Learned estimates of DFT results for possibly hypothetical materials (not simulated directly):

Calculations on bilayer PdTe with ML-r2SCAN+rVV10 (remark: this method failed a lab check) yield an interlayer separation energy of 0.761 J m-2.
Calculations on BL WS2 (SG #160) with ML-r2SCAN+rVV10 (remark: this method failed a lab check) yield an interlayer separation energy of 0.344 J m-2.
Calculations on bilayer YSnTe3 with ML-r2SCAN+rVV10 (remark: this method failed a lab check) yield an interlayer separation energy of 0.289 J m-2.
Calculations on bilayer Ta2CS2 with ML-r2SCAN+rVV10 (remark: this method failed a lab check) yield an interlayer separation energy of 0.385 J m-2.